crystal  space group  functional  remark  result
F-43m ScNiBi(110) on F-43m GaSb(110)  -  ML-r2SCAN+rVV10 with HSE06 band edges  -  VBM of ScNiBi relative to GaSb 0.5 eV
zirconium(0001) in contact with β-NaFeO2-type lithium gallate (100)  -  ML-r2SCAN+rVV10 with HSE06 band edges  -  Ec − EF at the interface 0.8 eV
Zn12ThSi5O24  No. 1  ML-PBE0  -  predicted energy band gap 5.1 eV
C5H5BrCuN3O2  P21/c  ML-r2SCAN+rVV10  -  electron effective mass m* 6 m0
H38C30SN2O9  No. 38  ML-r2SCAN+rVV10  -  hole effective mass mh* 10 m0
amorphous Si89B11 oxynitride with 35% N  -  ML-r2SCAN with HSE06's shift  a learned potential made the glass; this method failed a lab check  predicted Tauc gap 5.4 eV
RhSn2/gallium phosphide (001) interface  -  ML-r2SCAN with HSE06 band edges  this method failed a lab check  Ec − EF at the interface 1.3 eV
NaP (sodium phosphide)  No. 75  ML-r2SCAN+rVV10  -  hole effective mass mh* 1.3 m0